Machine-learning estimates for known or invented materials (not simulated directly):

At the ML-r2SCAN+rVV10 shifted to the HSE06 gap level, CsKLi4I4Cl2 (No. 63) shows a direct optical absorption onset E_onset at 10 μm⁻¹ of 6.06 eV.

At the ML-r2SCAN+rVV10 shifted to the HSE06 gap level, C8H15FN6O4Se (No. 2) shows a direct optical absorption onset E_onset at 10 μm⁻¹ of 4.77 eV.

At the ML-r2SCAN shifted to the HSE06 gap level, Mg3HfZr2N6 (No. 12) shows a direct optical absorption onset E_onset at 10 μm⁻¹ of 3.35 eV.

According to ML-r2SCAN shifted to the HSE06 gap, wolframite-type ZnMoO4 has a direct optical absorption onset E_onset at 10 μm⁻¹ of 4.07 eV.

According to ML-r2SCAN shifted to the HSE06 gap, HfGeTe3 (No. 62) has a direct optical absorption onset E_onset at 10 μm⁻¹ of 1.49 eV.

At the ML-r2SCAN shifted to the HSE06 gap level, NaBaB5O9 (No. 14) shows a direct optical absorption onset E_onset at 10 μm⁻¹ of 8.33 eV.

At the ML-r2SCAN+U shifted to the HSE06 gap level, CaCu2(PO4)2 (No. 14) shows a direct optical absorption onset E_onset at 10 μm⁻¹ of 4.26 eV.

At the ML-r2SCAN+rVV10 shifted to the HSE06 gap level, Sc3Ge6SbTe12 (No. 12) shows a direct optical absorption onset E_onset at 10 μm⁻¹ of 1.49 eV.